lithium dititanate [P-43m, No. 215] by ML-r²SCAN => high-frequency dielectric constant ε_∞ (r2SCAN) 4.17
C10H8CdCl2I2B2 [P21/c] by ML-HSE => estimated band gap E_g 3.70 eV
magnesium metasilicate [R32, No. 155] by ML-r²SCAN (remark: without LO-TO splitting) => top zone-centre optical mode 828 cm-1
Fe2PdZr6 (001) [Immm, No. 71] by ML-r²SCAN => surface energy per unit area 1.75 J/m^2